Machine-learning estimates, not calculations

Crystal  Functional  Remark  Result
Co(0001) on ZnF2(100) (rutile structure)  ML-r²SCAN+rVV10  this method has passed no lab check, and failed one on pairs that react  ideal work of separation (W_sep) 0.6 J/m2
B2 HoMg (100)/rhombohedral RbLaO₂ (0001)  ML-r²SCAN+rVV10  this method failed a lab check: work of separation  separation work 0.2 J/m2
Pnma IrGe(101) on I4/mmm TaNi2(001)  ML-r²SCAN+rVV10  -  separation work 4 J/m2
P-6m2 WC(10-11) on P63/mmc Zr(10-10)  ML-r²SCAN+rVV10  -  separation work 4.6 J/m2
cubic PdCu₃ (111)/C49 ZrSi₂ (010)  ML-r²SCAN+rVV10  -  separation work 3.6 J/m2
Fm-3m YH2(110) on Fm-3m CdF2(110)  ML-r²SCAN+rVV10  this method failed a lab check: work of separation  separation work 2.6 J/m2
cubic VN (100)/orthorhombic BaPbO₃ (121)  ML-r²SCAN+rVV10  this method failed a lab check: work of separation  separation work 3.1 J/m2
Fm-3m Pt(100) on Pnna GeAsSe(001)  ML-r²SCAN+rVV10  this method failed a lab check: work of separation  separation work 1.8 J/m2
fcc Co (100)/tetragonal Cr₅B₃ (112)  ML-r²SCAN+rVV10  -  separation work 4.7 J/m2
Tl (0001) on a CaZrO₃ (001) substrate  ML-r²SCAN+rVV10  this method failed a lab check: a work of adhesion's change between two substrates  ideal work of separation (W_sep) 0.5 J/m2
hexagonal YGa₂ (0001)/Mn5Si3-type Y₅Si₃ (0001)  ML-r²SCAN+rVV10  -  separation work 2.2 J/m2
rhombohedral Ni₃C (112̄3)/hexagonal Co (101̄0)  ML-r²SCAN+rVV10  -  separation work 4.2 J/m2
Cu (001) on a Mo-terminated Mo₂B (001) substrate  ML-r²SCAN+rVV10  this method has passed no lab check, and failed one on pairs that react  ideal work of separation (W_sep) 3.9 J/m2
fcc Ag (111)/L12 CuAu₃ (111)  ML-r²SCAN+rVV10  -  separation work 2.5 J/m2
tetragonal Hf₂Ge (112)/hexagonal ZnO (101̄0)  ML-r²SCAN+rVV10  this method failed a lab check: work of separation  separation work 2.9 J/m2
I41/amd BaCu2O2(100) on Fdd2 PdF4(100)  ML-r²SCAN+rVV10  -  separation work 3.4 J/m2